Neural-network predictions for materials that may not exist

1. Sr5Se4S [Cmcm]: ML-HSE06+D3 estimated VBM–CBM gap 3.09 eV